None of the values below was calculated or measured; each is a machine-learned estimate of what the named method would yield. Some random noise has been added.

[ML-r2SCAN+rVV10] The work of separation for the gold (111)/Si-terminated X1 oxyorthosilicate-type lanthanum oxyorthosilicate (010) boundary decorated with titanium at a coverage of 0.59 ML (remark: this method failed a lab check: a work of adhesion's change between two substrates) is about 1.9 J/m^2.
For the interface segregation energy (referenced to the dopant inside the semiconductor, negative if the best interface site attracts it) for an interface between Ni3Ge and silicon (001) containing germanium substituting for Si (remark: an idealized interface), the ML-r²SCAN value is 0.1 eV.
ML-r²SCAN puts the segregation energy (negative when the best interface site is more stable than a site inside the semiconductor) for an interface between a-Zr0.7La0.3O1.85 and silicon (001) containing tin at a site normally held by Si (remark: an idealized interface; a learned potential made the glass) at 0.4 eV.
According to ML-HSE06, the cumulative binding energy for a vacant site bordered by two Zn and one Be in substitutional positions in diamond cubic Si (Fd-3m) (remark: all defects neutral) equals about 5.12 eV.
Next is calcium on silicon (001) with a single boron atom replacing Si at the interface (remark: an idealized interface), where ML-r²SCAN puts the interface segregation energy (lowest-energy interface site minus semiconductor bulk site) at -0.8 eV.
Estimated relaxed work of separation (cost per unit area of detaching the film, with the impurity on the more favourable face) for zinc (0001) on CrB-type tantalum monoboride (111) with 3.7 atoms/nm² of carbon where the two meet (remark: this method has passed no lab check, and failed one on pairs that react) (ML-r2SCAN+rVV10): 1.97 J/m^2.
For a single MgZn2V defect in Si (remark: all defects neutral), we find the ML-HSE06 total vacancy-dopant binding energy to be 5.8 eV.
The ML-HSE06 complex binding energy (neutral pair from neutral constituents, positive if bound) for Cl on Se's site next to P on Zn's site in zinc-blende ZnSe (F-43m) is 1.45 eV.
Note on an interface between a-HfTiO4 and silicon (001) containing hafnium at an interstitial site (remark: an idealized interface; a learned potential made the glass): solute segregation energy (energy with the dopant at its preferred interface site less that with it in the semiconductor) with ML-r²SCAN is -2.8 eV.
For iridium (111) in contact with Ru-terminated caesium chloride-type ruthenium monosilicide (111) across an interface containing an amount of oxygen equivalent to 1/4 ML (remark: not checked against measurements), the relaxed work of separation (cost per unit area of detaching the film, with the impurity on the more favourable face) expected from ML-r²SCAN is about 2.1 J/m^2.
Note on a pair made of a tellurium dopant on an oxygen site and an oxygen interstitial in cuprite Cu₂O: binding energy (positive if they attract) (between neutral defects) with ML-HSE06 is -0.1 eV.
Q: What is the ML-HSE06 pairing energy (neutral pair from neutral constituents, isolated defects minus complex) for a substitutional carbon impurity at the silicon site paired with a vanadium interstitial in zinc blende SiGe (compositionally ordered alloy)? A: 0.6 eV.
With exchange and correlation described by ML-HSE06, the binding energy (positive if they attract) (between neutral defects) for P on Ge's site next to Sn on Ge's site in diamond-cubic Ge (Fd-3m) is about 0.4 eV.
The binding energy E_b (neutral pair from neutral constituents, positive means attraction) that ML-HSE06 assigns to a defect pair of a barium substitutional on silicon and a lithium substitutional on germanium (Ba_Si–Li_Ge) in zinc blende Si₀.₅Ge₀.₅ (ordered arrangement of the alloy atoms) is 3.2 eV.
The short answer is that the ML-r²SCAN film-substrate work of separation (including relaxation, with the impurity remaining on the surface where it is more stable) for rhodium (001) bonded to zircon-type zirconium silicate (101) with 4.2e14 atoms/cm² of sulfur in between (remark: not checked against measurements) is about 0.15 J/m^2.
The table lists the ML-HSE06 binding energy E_b (isolated defects minus complex) for neutral pair from neutral constituents for the Al_i-Ta_B complex in c-boron nitride as -0.28 eV.
The entry for substitutional indium at the interface of Ti2AlN (MAX phase) on silicon (110) (remark: an idealized interface) records the ML-r²SCAN segregation energy (dopant energy at the best interface site minus that inside the semiconductor) as about -1.3 eV.
Method: ML-r²SCAN; property: dopant segregation energy; structure: hydrogen at an interstitial site at the interface of TiPt8 on silicon (110) (remark: an idealized interface); value: -1.2 eV.
